Wherever a method is named below, the value is a machine-learned estimate of what it would give, not a calculation or measurement. Some random noise has been added.

If you need the interface segregation energy for one As atom in place of a host Si atom at the boundary between Si(110) and a film of IrSn2 (remark: an idealized interface), surrogate r2SCAN gives about -0.6 eV.
For the bulk-to-interface segregation energy of an interface between In and Ge(001) containing an interstitial H atom (remark: an idealized interface), surrogate r2SCAN yields about -0.7 eV.
The surrogate HSE06 prediction for the attachment energy (one extra neutral interstitial joining a neutral cluster, positive if bound) of an interstitial Mo atom trapped by a vacancy decorated with two P on adjacent substitutional sites in silicon is 2.96 eV.
The entry for an extra F atom between lattice sites and Se substituting for Ge side by side in SiGe, ordered as zinc blende (the real alloy is random) records the surrogate HSE06 defect binding energy (pair and separate parts all uncharged, positive means bound) as 2.1 eV.
With surrogate HSE06, the pair stabilization energy (energy saved by combining two neutral defects into a neutral complex) for the nearest-neighbour pair of the Zr-on-Mo substitution and one Si atom in place of a host Se atom in monolayer MoSe2 is 0.53 eV.
The best-site segregation energy that surrogate r2SCAN assigns to the ErS/Si(111) interface with the Al_i defect (remark: an idealized interface) is about -2.6 eV.
The surrogate HSE06 prediction for the pairing energy (isolated neutral defects minus neutral pair, positive if bound) of a pair of adjacent defects in monolayer WSe2 comprising the Si-on-Se substitution and one Mn atom adsorbed on the sheet is 2.3 eV.
Surrogate HSE06 sequential binding energy (energy with which the preformed neutral cluster holds one further neutral interstitial) for Si (Fd-3m) containing an interstitial H atom attached to the Al2V complex: 2.2 eV.
Method: surrogate HSE06; property: binding energy (cost of moving the two defects far apart, all species neutral); structure: one Ni atom in place of a host Si atom adjacent to one Ga atom in place of a host Si atom in SiGe, ordered as zinc blende (the real alloy is random); value: 0.75 eV.
